Estimated by a model fitted to DFT

## MnSe(100) grown on cubic LaAlO3(100)
estimated r2SCAN+rVV10 results
work of separation per unit area: 1.3 J/m^2

## Fm-3m Pb(100) on I-43m Pd16S7(110)
estimated r2SCAN+rVV10 results
work of separation per unit area: 2.1 J/m^2

## FeAs2(001) grown on BaSnO3(110)
estimated r2SCAN+rVV10 results
work of separation per unit area: 1.6 J/m^2

## FeSn(20-21) grown on NbAs(101)
estimated r2SCAN+rVV10 results
work of separation per unit area: 2.1 J/m^2

## Pt(100) grown on Sb2Te(0001)
estimated r2SCAN+rVV10 results
work of separation per unit area: 2.5 J/m^2

## LuPd(110) grown on BaSiF6(10-10)
estimated r2SCAN+rVV10 results
remark: this method failed a lab check: work of separation
work of separation per unit area: 0.6 J/m^2

## P-3m1 ZrTe2(0001) on Cmcm YGe(111)
estimated r2SCAN+rVV10 results
work of separation per unit area: 0.8 J/m^2

## MgSiAs2(101) grown on KZnF3(110)
estimated r2SCAN+rVV10 results
work of separation per unit area: 0.9 J/m^2

## Sr2SnS4(100) grown on InAs(110)
estimated r2SCAN+rVV10 results
work of separation per unit area: 0.7 J/m^2

## Cmcm ZrSi2(021) on Pnma TiB(001)
estimated r2SCAN+rVV10 results
work of separation per unit area: 3.4 J/m^2

## CuInSe2(101) grown on TlI(010)
estimated r2SCAN+rVV10 results
work of separation per unit area: 0.3 J/m^2

## LaMg3(111) grown on rhombohedral MoS2(0001)
estimated r2SCAN+rVV10 results
remark: this method failed a lab check: work of separation
work of separation per unit area: 1.1 J/m^2

## PtCoO2(0001) grown on Pt(100)
estimated r2SCAN+rVV10 results
work of separation per unit area: 5.2 J/m^2

## P63/mmc Hf2S(10-10) on Pm-3n V3Sb(111)
estimated r2SCAN+rVV10 results
work of separation per unit area: 3.2 J/m^2

## Mn2Au(001) grown on HoMg(100)
estimated r2SCAN+rVV10 results
work of separation per unit area: 2.8 J/m^2

## AlF3(01-12) grown on SrCaGe(100)
estimated r2SCAN+rVV10 results
work of separation per unit area: 0.8 J/m^2